These calculated values have been blurred a little, so none is exact.

Within approximate DFT (r2SCAN), the ΔE_seg per defect for the second configuration of the Rh Σ19(331) GB with interstitial H at site 2 and O substituted at the compressed site, in a 3-fold supercell comes to -0.18 eV.
Within the approximate r²SCAN (VASP, on a learned potential's structure, coarse mesh) approximation, the ΔE_seg per defect for a Σ3(112) grain boundary in Rh with B in hole 1 takes the value -0.91 eV.
For a Σ17(223) grain boundary in Cu with Si in hole 1 and Si in hole 2 and its roomy atom taken out, approximate r²SCAN (Ansatz, relaxing) gives the ΔE_seg per defect as -0.35 eV.
Turning to the P-doped Co Σ11(113) grain boundary (substitution at the loose site), the approximate LDA (VASP, mesh ang: 32) ΔE_seg per defect amounts to about 0.1 eV.
